These calculated values have been blurred a little, so none is exact.

Density functional theory with approximate hybrid DFT (HSE06) puts the binding energy E_b (neutral pair from neutral constituents, energy cost of separating the pair) for a Zn(Si)-Ga(Si) pair in diamond cubic Si (Fd-3m) at 2.00 eV.
In this work, the binding energy E_b (neutral pair from neutral constituents, energy cost of separating the pair) for a H(i)-Li(Ga) pair in beta-Ga2O3 at the approximate hybrid DFT (HSE06) level is about 3.42 eV.
For a Ta(Hf)-Si(Hf) pair in ordered Hf0.5Zr0.5O2 (Pc, an ordered alloy), the approximate hybrid DFT (HSE06) binding energy E_b (neutral pair from neutral constituents, energy cost of separating the pair) is 0.09 eV.
Going by approximate hybrid DFT (HSE06), the binding energy E_b (neutral pair from neutral constituents, energy cost of separating the pair) for Zn on Sn's site next to a vacancy of O in rutile SnO2 (P42/mnm) should be 5.32 eV.
The table lists the approximate hybrid DFT (HSE06) binding energy E_b (neutral pair from neutral constituents, energy cost of separating the pair) for Si on In's site next to a vacancy of As in CuAu-I ordered InGaAs2 (P-4m2, an ordered alloy) (remark: the host may rearrange around Si_In–v_As(0)) as -0.6 eV.
The approximate hybrid DFT (HSE06) functional places the binding energy E_b (neutral pair from neutral constituents, energy cost of separating the pair) for an Y(Hf)-Sn(Hf) pair in m-HfO2 at 0.95 eV.
If approximate hybrid DFT (HSE06) is used for a V(Al)-Hf(Al) pair in wurtzite AlN (remark: v_Al can rearrange into a lower defect), the resulting binding energy E_b (neutral pair from neutral constituents, energy cost of separating the pair) is 4.15 eV.
In the approximate hybrid DFT (HSE06) description of interstitial H next to interstitial H in 2H-WSe2 (P63/mmc), the binding energy E_b (neutral pair from neutral constituents, energy cost of separating the pair) is about 1.95 eV.
Checked the approximate hybrid DFT (HSE06) binding energy E_b (neutral pair from neutral constituents, energy cost of separating the pair) for a Si(Ga)-Mg(Ga) pair in wurtzite GaN and got 3.68 eV.
